# Output of a DFT surrogate for real and hypothetical materials

| crystal | functional | remark | VBM of the first layer relative to the second layer [eV] |
|---|---|---|---|
| PbSnO3/Ba0.5Pb0.5Sn0.25Ti0.75O3 heterostructure on a (001) SrSnO3 substrate | an ML model of a dielectric-dependent hybrid + spin-orbit coupling | this method failed a lab check | 0.07 |
| β-Ga2O3/β-AlGaO3 heterostructure on a (001) β-Al0.75In0.5Ga0.75O3 substrate | an ML model of a dielectric-dependent hybrid + spin-orbit coupling | this method failed a lab check | 0.11 |
| KTaO3/BaxCa1−xHfO3 (x = 0.5) heterostructure on a (001) LSAT substrate | an ML model of a dielectric-dependent hybrid + spin-orbit coupling | this method failed a lab check | -0.04 |
| La0.5Bi0.5Ga0.25Sc0.75O3/BaTiO3 on KNbO3(001) | an ML model of a dielectric-dependent hybrid + spin-orbit coupling | this method failed a lab check | 0.68 |
| Sr0.5Pb0.5Hf0.25Ge0.75O3/YAlxIn1−xO3 (x = 0.75) heterostructure on a (001) Sr0.5Pb0.5Hf0.25Ge0.75O3 substrate | an ML model of a dielectric-dependent hybrid + spin-orbit coupling | this method failed a lab check | 0.91 |
| β-(InxGa1−x)2O3 (x = 0.125)/β-Al0.75In0.5Ga0.75O3 heterostructure on a (001) β-In0.25Ga1.75O3 substrate | an ML model of a dielectric-dependent hybrid + spin-orbit coupling | this method failed a lab check | -0.04 |
| β-(AlxIn1−x)2O3 (x = 0.75)/β-AlxIn1−xGaO3 (x = 0.75) heterostructure on a (001) β-Ga2O3 substrate | an ML model of a dielectric-dependent hybrid + spin-orbit coupling | this method failed a lab check | -0.24 |
| β-(AlxGa1−x)2O3 (x = 0.25)/β-InScO3 heterostructure on a (−201) β-Sc2O3 substrate | an ML model of a dielectric-dependent hybrid + spin-orbit coupling | this method failed a lab check | -0.46 |
| β-(AlxGa1−x)2O3 (x = 0.375)/β-(InxGa1−x)2O3 (x = 0.125) heterostructure on a (001) β-Al0.5In0.25Ga1.25O3 substrate | an ML model of a dielectric-dependent hybrid + spin-orbit coupling | this method failed a lab check | -0.03 |
| BaSnxTi1−xO3 (x = 0.25)/AgTaO3 heterostructure on a (001) SrTi0.75Ge0.25O3 substrate | an ML model of a dielectric-dependent hybrid + spin-orbit coupling | this method failed a lab check | -0.58 |
| SrSnO3/KTaO3 heterostructure on a (001) AgNbO3 substrate | an ML model of a dielectric-dependent hybrid + spin-orbit coupling | this method failed a lab check | -0.40 |
| BaTiO3/PbZr0.25Ti0.75O3 on Ba0.5Sr0.5Zr0.75Hf0.25O3(001) | an ML model of a dielectric-dependent hybrid + spin-orbit coupling | this method failed a lab check | -0.47 |
| Ba0.5Pb0.5Hf0.25Sn0.75O3/Sr0.5Pb0.5Sn0.75Ti0.25O3 heterostructure on a (001) SrZrO3 substrate | an ML model of a dielectric-dependent hybrid + spin-orbit coupling | this method failed a lab check | -0.40 |
| AgNbO3/AgNbO3 heterostructure on a (001) AgNbO3 substrate | an ML model of a dielectric-dependent hybrid + spin-orbit coupling | this method failed a lab check | 0.00 |
| PbTiO3/Ca0.5Pb0.5Sn0.75Ge0.25O3 heterostructure on a (001) LaScO3 substrate | an ML model of a dielectric-dependent hybrid + spin-orbit coupling | this method failed a lab check | 0.47 |
| BaSnO3/AgTaO3 on LaLu0.75Y0.25O3(001) | an ML model of a dielectric-dependent hybrid + spin-orbit coupling | this method failed a lab check | -0.81 |
| LaxY1−xScO3 (x = 0.5)/LaScO3 heterostructure on a (001) BaSn0.5Ti0.5O3 substrate | an ML model of a dielectric-dependent hybrid + spin-orbit coupling | this method failed a lab check | 0.01 |
| BiGaO3/NaNbO3 on SrGeO3(001) | an ML model of a dielectric-dependent hybrid + spin-orbit coupling | this method failed a lab check | 1.19 |
| β-(AlxGa1−x)2O3 (x = 0.625)/β-AlxIn1−xGaO3 (x = 0.75) heterostructure on a (−201) β-Ga2O3 substrate | an ML model of a dielectric-dependent hybrid + spin-orbit coupling | this method failed a lab check | -0.33 |
| β-(AlxGa1−x)2O3 (x = 0.625)/β-Al0.25In0.25Ga1.5O3 heterostructure on a (001) β-AlGaO3 substrate | an ML model of a dielectric-dependent hybrid + spin-orbit coupling | this method failed a lab check | -0.27 |
| β-Al0.75In0.5Ga0.75O3/β-Al0.25In0.25Ga1.5O3 heterostructure on a (−201) β-Al0.75Ga1.25O3 substrate | an ML model of a dielectric-dependent hybrid + spin-orbit coupling | this method failed a lab check | 0.19 |
| AgTaO3/LaGa0.25Sc0.75O3 on GdScO3(001) | an ML model of a dielectric-dependent hybrid + spin-orbit coupling | this method failed a lab check | 0.66 |
| PbTiO3/YLuO3 heterostructure on a (001) CaZrO3 substrate | an ML model of a dielectric-dependent hybrid + spin-orbit coupling | this method failed a lab check | 0.67 |
| PbTiO3/Sr0.5Pb0.5Sn0.5Ge0.5O3 heterostructure on a (001) SrTiO3 substrate | an ML model of a dielectric-dependent hybrid + spin-orbit coupling | this method failed a lab check | 0.59 |
| β-(InxGa1−x)2O3 (x = 0.125)/β-AlInxGa1−xO3 (x = 0.5) heterostructure on a (010) β-Al1.25Ga0.75O3 substrate | an ML model of a dielectric-dependent hybrid + spin-orbit coupling | this method failed a lab check | 0.00 |
| PbTiO3/PbHfxGe1−xO3 (x = 0.25) heterostructure on a (001) BaTiO3 substrate | an ML model of a dielectric-dependent hybrid + spin-orbit coupling | this method failed a lab check | 0.31 |
| LaAlxY1−xO3 (x = 0.25)/AgNbxSb1−xO3 (x = 0.75) heterostructure on a (001) PrScO3 substrate | an ML model of a dielectric-dependent hybrid + spin-orbit coupling | this method failed a lab check | -0.61 |
| AgTaO3/PbTi0.5Ge0.5O3 on PbSnO3(001) | an ML model of a dielectric-dependent hybrid + spin-orbit coupling | this method failed a lab check | -0.32 |
| SrxPb1−xTiO3 (x = 0.5)/KxNa1−xSbO3 (x = 0.5) heterostructure on a (001) LSAT substrate | an ML model of a dielectric-dependent hybrid + spin-orbit coupling | this method failed a lab check | 2.00 |
| SrTiO3/CaHfO3 heterostructure on a (001) KTaO3 substrate | an ML model of a dielectric-dependent hybrid + spin-orbit coupling | this method failed a lab check | 0.73 |
| BaZrxTi1−xO3 (x = 0.75)/LaScO3 heterostructure on a (001) BaSnO3 substrate | an ML model of a dielectric-dependent hybrid + spin-orbit coupling | this method failed a lab check | -0.12 |
| Sr0.5Pb0.5Hf0.5Sn0.5O3/KxNa1−xSbO3 (x = 0.5) heterostructure on a (001) Sr0.5Pb0.5Hf0.5Sn0.5O3 substrate | an ML model of a dielectric-dependent hybrid + spin-orbit coupling | this method failed a lab check | 0.96 |